Values estimated by a neural network for known or invented materials (not simulated directly):

formula  space group  system  method  remark  result
cubic Ba2Zr3Ti2Ge6As7(100) slab  No. 225  -  ML-r2SCAN meta-GGA  -  γ_surf 0.64 J/m2
trigonal SrHfCdNi6Mo  No. 156  -  ML-r2SCAN meta-GGA  -  ωp 2.49 eV
tetragonal YVS4(312) slab  No. 141  -  ML-r2SCAN meta-GGA  -  γ_surf 0.38 J/m2
orthorhombic CsPrMgCd2S5  No. 38  -  ML-r2SCAN and r2SCAN+rVV10  -  low-frequency dielectric constant 10.7
Zn(0001) on PtCoO2(11−20) (delafossite structure)  -  -  ML-r2SCAN+rVV10  this method failed a lab check  interfacial work of separation 1.75 J/m2
a-HfO2/crystalline Zr3AlC4 interface, interfacial oxygen 4.5 nm⁻²  -  -  ML-r2SCAN meta-GGA  a learned potential made the glass; this method failed a lab check  effective work function 3.55 eV
amorphous Ti42Si30P28 oxide  -  -  ML-r2SCAN+rVV10  a learned potential made the glass  density 2.82 g/cm^3
junction between Zn0.9375Mg0.0625S0.25Se0.625Te0.125 and Si (substrate: Ge(110))  -  -  ML-HSE06 + SOC  this method failed a lab check  valence band offset Ev(Zn0.9375Mg0.0625S0.25Se0.625Te0.125) − Ev(Si) -0.82 eV
triclinic K11Zr26N39  No. 2  -  ML-r2SCAN meta-GGA  -  E_form -1.53 eV per atom
PbF4(001) [I4/mmm]/Ba2In2O5(100) [Ima2] interface  -  -  ML-r2SCAN+rVV10 with HSE06 band edges  -  valence band offset Ev(PbF4) − Ev(Ba2In2O5) -3.47 eV
tetragonal ScTiBO(102) slab  No. 129  -  ML-RPBE  -  adsorption energy of atomic hydrogen at the GGA-RPBE level -0.87 eV
Y2Si2O7(110) with a Zn(0001) overlayer  -  -  ML-r2SCAN+rVV10  this method failed a lab check  interfacial work of separation 0.63 J/m2
amorphous Sb53Al47 oxynitride with 36% N  -  -  ML-r2SCAN meta-GGA  a learned potential made the glass  E_form -1.68 eV per atom
monoclinic SrSc3As3  No. 12  -  ML-r2SCAN meta-GGA  -  E_form -1.32 eV per atom
AlGeAs  P3m1  Al and Ge on each other's sites, charge: 0  ML-r2SCAN meta-GGA  -  formation energy of a pair of neighbouring anti-site defects 0.94 eV
Re(10-10)/Sb2Te3 monolayer  -  -  ML-r2SCAN+rVV10  -  unrelaxed W_sep 3.46 J/m2